A fitted model's guesses for materials that may not exist.

We ran ML-r2SCAN+rVV10 on an In(101) coating on CuAl2-type Ta₂Si(112) (remark: this method failed a lab check) and found that its reversible work per unit area to separate the interface into two free surfaces is 2.37 J/m².
We ran ML-r2SCAN+rVV10 on a Cd(0001) coating on antifluorite-type Na₂O(111) (remark: this method failed a lab check) and found that its reversible work per unit area to separate the interface into two free surfaces is 0.52 J/m².
We ran ML-r2SCAN+rVV10 on TiAl(101) on Mo-ended MoB2(0001) (rhombohedral MoB2 structure) (remark: this method failed a lab check) and found that its reversible work per unit area to separate the interface into two free surfaces is 4.61 J/m².
When V(110) on Mo-ended Mo3Si(001) (A15 structure) is calculated with ML-r2SCAN+rVV10 (remark: this method failed a lab check), the reversible work per unit area to separate the interface into two free surfaces is 4.76 J/m².
We ran ML-r2SCAN+rVV10 on Pb(111) on CaF2(111) (fluorite structure) (remark: this method failed a lab check) and found that its reversible work per unit area to separate the interface into two free surfaces is 0.27 J/m².
When a Mg(0001) coating on B-type pentoxide-type Nb₂O₅(111) is calculated with ML-r2SCAN+rVV10 (remark: this method failed a lab check), the reversible work per unit area to separate the interface into two free surfaces is 1.36 J/m².
When a Ta(110) coating on TaN-terminated TaN(0001) (ε-TaN type) is calculated with ML-r2SCAN+rVV10 (remark: this method failed a lab check), the reversible work per unit area to separate the interface into two free surfaces is 4.68 J/m².
We ran ML-r2SCAN+rVV10 on an Al(111) coating on Sr-terminated cubic perovskite-type SrMoO₃(001) (remark: this method failed a lab check) and found that its reversible work per unit area to separate the interface into two free surfaces is 1.12 J/m².
When a Pt(111) coating on Ta-terminated TaN(10−12) (tungsten carbide type) is calculated with ML-r2SCAN+rVV10 (remark: this method failed a lab check), the reversible work per unit area to separate the interface into two free surfaces is 5.33 J/m².
We ran ML-r2SCAN+rVV10 on a Zn(0001) coating on C-terminated antiperovskite-type Ti₃AlC(001) (remark: this method failed a lab check) and found that its reversible work per unit area to separate the interface into two free surfaces is 2.06 J/m².
When Ta(110) on ThO2(110) (fluorite structure) is calculated with ML-r2SCAN+rVV10 (remark: this method failed a lab check), the reversible work per unit area to separate the interface into two free surfaces is 1.62 J/m².
When Pb(111) on YVO4(100) (zircon structure) is calculated with ML-r2SCAN+rVV10 (remark: this method failed a lab check), the reversible work per unit area to separate the interface into two free surfaces is 0.40 J/m².
When an Au(001) coating on zircon-type ScPO₄(100) is calculated with ML-r2SCAN+rVV10 (remark: this method failed a lab check), the reversible work per unit area to separate the interface into two free surfaces is 0.55 J/m².
When a V(110) coating on rock salt-type LiF(001) is calculated with ML-r2SCAN+rVV10 (remark: this method failed a lab check), the reversible work per unit area to separate the interface into two free surfaces is 0.33 J/m².
We ran ML-r2SCAN+rVV10 on a Cu₃Au(111) coating on FeSi-type CoSi(001) (remark: this method failed a lab check) and found that its reversible work per unit area to separate the interface into two free surfaces is 2.92 J/m².
When a Re(0001) coating on B-type pentoxide-type Nb₂O₅(111) is calculated with ML-r2SCAN+rVV10 (remark: this method failed a lab check), the reversible work per unit area to separate the interface into two free surfaces is 1.54 J/m².